Estimates, from a fitted model

Columns: ML-estimated fundamental band gap [eV]; ML-estimated thermal conductivity [W/(m K)]; ML-estimated volume per atom [Å³]; ML-estimated formation energy [eV per atom]; ML-estimated bulk modulus [GPa]
Ba0.6Mn0.4B6 is 1.15 14 9.6 -0.35 168
Li2Ce(PO4)2 is 2.88 3.3 12.5 -2.9 67
HgB2Se4 (space group R3c) is 2.07 1.4 22 -0.20 32.0
Rb5Eu2Si4O13F (space group P21/m) is 3.50 2.4 16.2 -3.0 67
SrAl3LaO7 (space group P21) is 6.09 2.1 13.5 -3.5 108
SrHgSiS4 is 3.23 0.72 24 -1.2 43.6
Sc2MnCoO6 is 1.55 3.5 10.3 -2.8 191
NaAl3GeO7 is 6.09 3.5 12.1 -3.0 95
BaSiAs2 is 1.32 2.7 27 -0.77 47.5
AgBiP1.5As0.5S6 is 1.66 0.62 22 -0.30 34.1
Fe2BV3O12 is 2.17 3.9 12.6 -2.2 77
Cu3P11 is 1.32 6.1 17.8 -0.16 76
CaBa2P2 is 1.68 1.3 33 -1.2 36.2
CsPbI1.9Br1.1 is 2.03 0.25 43 -1.2 13.3
Zn0.83TeHg0.17 is 1.45 1.8 29 -0.51 48.0
Al0.95In0.05As0.533Sb0.467 is 1.64 11 26 -0.40 65
Ba0.9Sr0.1Br2 is 6.36 0.74 34 -2.6 26.2
La4Zr0.7Ti2.3O12 is 3.89 1.8 12.8 -3.7 153
Tl2SnBr5.6I0.4 is 2.45 0.37 33 -0.9 17.0
Cd0.11Ca0.89O is 5.58 6.0 13.8 -3.1 116
Pb2Rh4O9F2 is 0.95 3.1 12.2 -1.2 141
Mn2Bi2Se7 is 0.60 1.1 25 -0.47 37.0
Rb2Cd3Sn2S8 is 2.56 0.9 28 -0.9 22.4
Pb0.2Ba1.8ZnS3 (space group Pnma) is 2.74 0.79 26 -1.8 48.3
Te2I5Cl is 1.53 0.48 40 -0.22 11.4
Eu2S3 is 1.69 1.9 22 -2.2 81
Cd0.85Mn0.15C2O2N2 is 4.03 2.7 13.9 -0.61 36.9
Cu(BiO3)2 is 1.13 6.3 12.8 -0.8 117
TlDyP2 is 0.93 4.2 24 -0.78 70
GeC12O5 is 3.06 9 14.7 -0.22 17.4
Zn0.21Cd0.79S is 2.61 5.6 24 -0.8 63
Ga0.95Sb1.05Se0.015 is 0.67 17 29 -0.21 56